formula; space group; theory; remark; result
Mn4Mg4Ra3H22; P-43m; ML-DFT (r2SCAN); -; static permittivity 16.1
amorphous SiO2/HfO2 interface modified by a layer of tungsten oxide; -; ML-DFT (r2SCAN); "a learned potential made the glass; this method failed a lab check; the HfO2 is largely crystalline"; threshold shift -0.222 V